Surrogate-model predictions

| Crystal | Method | Remark | Result |
|---|---|---|---|
| magnesium(0001) in contact with B-terminated rhenium diboride-structured rhenium diboride (0001) | surrogate r2SCAN+rVV10 | this method has passed no lab check, and failed one on pairs that react | ideal work of separation (W_sep) 2 J/m² |
| LaZn5(0001) on a hafnium(0001) substrate | surrogate r2SCAN+rVV10 | - | separation work 3.9 J/m² |
| manganese antimonide (10-10) on a niobium(110) substrate | surrogate r2SCAN+rVV10 | - | separation work 2.7 J/m² |
| iron diselenide (101) on a LaCuO2(01-12) substrate | surrogate r2SCAN+rVV10 | - | separation work 0.6 J/m² |
| copper(110) on a strontium(0001) substrate | surrogate r2SCAN+rVV10 | - | separation work 2.2 J/m² |
| yttrium monoselenide (100) on a neodymium oxyselenide (01-11) substrate | surrogate r2SCAN+rVV10 | this method failed a lab check: work of separation | separation work 1.1 J/m² |
| Pm-3m LaCd(111) on P212121 BaGeO3(001) | surrogate r2SCAN+rVV10 | this method failed a lab check: work of separation | separation work 1.2 J/m² |
| niobium phosphide (101) on a copper(II) sulfide (0001) substrate | surrogate r2SCAN+rVV10 | - | separation work 2.2 J/m² |
| dinickel germanide (100) on a tantalum diantimonide (10-1) substrate | surrogate r2SCAN+rVV10 | - | separation work 1.6 J/m² |
| Fm-3m LaSe(100) on Pbcn FeAl3Si2(100) | surrogate r2SCAN+rVV10 | - | separation work 1.3 J/m² |
| molybdenum(110) in contact with ruthenium diboride-structured osmium diboride (210) | surrogate r2SCAN+rVV10 | this method has passed no lab check, and failed one on pairs that react | ideal work of separation (W_sep) 4.6 J/m² |
| ZrRu(110) on a scandium disilicate (110) substrate | surrogate r2SCAN+rVV10 | this method failed a lab check: work of separation | separation work 1.4 J/m² |
| BaHfN2(001) on an aluminum arsenide (110) substrate | surrogate r2SCAN+rVV10 | - | separation work 0.6 J/m² |
| R-3m Sr2NBr(10-14) on P4mm PbTiO3(100) | surrogate r2SCAN+rVV10 | - | separation work 2.7 J/m² |
| ditungsten boride (211) on a Mg2NF(001) substrate | surrogate r2SCAN+rVV10 | this method failed a lab check: work of separation | separation work 1.9 J/m² |
| tantalum diboride (10-11) on a calcium magnesium nitride (0001) substrate | surrogate r2SCAN+rVV10 | this method failed a lab check: work of separation | separation work 1.4 J/m² |
| silver(110) on a V3Ge(110) substrate | surrogate r2SCAN+rVV10 | - | separation work 3 J/m² |
| CaPdF6(01-12) on a Zn2PN3(100) substrate | surrogate r2SCAN+rVV10 | - | separation work 1 J/m² |
| P63/mmc Ti3Al(10-10) on P-6m2 MoP(10-10) | surrogate r2SCAN+rVV10 | - | separation work 4.3 J/m² |
| Pm-3m LuPd(110) on Cmcm DyCl3(010) | surrogate r2SCAN+rVV10 | this method failed a lab check: work of separation | separation work 1 J/m² |
| NbAu2(10-10) on a sodium iodide (100) substrate | surrogate r2SCAN+rVV10 | this method failed a lab check: work of separation | separation work 1.1 J/m² |
| C2/m Gd3BiO3(20-1) on P-3m1 MgBr2(0001) | surrogate r2SCAN+rVV10 | - | separation work 0.3 J/m² |
| tin(100) on a lithium(111) substrate | surrogate r2SCAN+rVV10 | - | separation work 1.5 J/m² |
| Ba3SnO(110) on an aluminum phosphide (110) substrate | surrogate r2SCAN+rVV10 | this method failed a lab check: work of separation | separation work 0.9 J/m² |